Estimates, from a fitted model

ML-estimated polycrystalline bulk modulus [GPa]:
LaCS3F = 43.7
BeCoNiAs2 = 129
In5Mo = 65
BeB2O4 (Pnma, No. 62) = 207
BeV3C2 = 221
SrTb2Sc2O7 = 157
C4Br4SO2 = 8.2
MoPtO4 (Pnna, No. 52) = 130